The following values are all machine-learning estimates of the named functional's results, rather than calculations or measurements. Some random noise has been added.

Entry for the 1NN complex of one La atom in place of a host Ge atom with one Cr atom in an interstitial position in SiGe: ML-HSE06 neutral complex binding energy = 1.99 eV.
Note that the ML-HSE06 pair dissociation energy (energy needed to split the neutral pair into isolated neutral defects) for SiGe, ordered as zinc blende (the real alloy is random) with the Ba-on-Si substitution sitting right next to the Co interstitial is 2.20 eV.
Estimated binding energy (energy released when two neutral defects form a neutral pair) for substitutional Au immediately neighbouring the Ag_i defect in Ge (ML-HSE06): 0.99 eV.
For Zn at an interstitial site bound to the vacancy-dopant cluster Se3V in germanium, the ML-HSE06 interstitial binding energy (relative to the existing neutral cluster and a distant neutral interstitial, positive if bound) is 2.6 eV.
ML-HSE06 predicts the pairwise binding energy for a complex of the Mg-on-Si substitution and In substituting for Ge at nearest-neighbour separation in SiGe, ordered as zinc blende (the real alloy is random) (remark: all defects neutral) to be 0.6 eV.
Method: ML-HSE06; property: defect-pair binding energy; structure: the first-neighbour pair formed by an interstitial Co atom and Mo at a site normally held by Ge in Ge (Fd-3m) (remark: all defects neutral); value: 1.4 eV.
